These calculated values have been blurred a little, so none is exact

[approximate HSE06] HfO2 (Pca21), Mg on Hf's site next to a vacancy of O: complex binding energy (energy cost of separating the pair) for Mg_Hf (q = -2) + V_O (q = +1) ⇌ (Mg_Hf-V_O) (q = -1) = 1.08 eV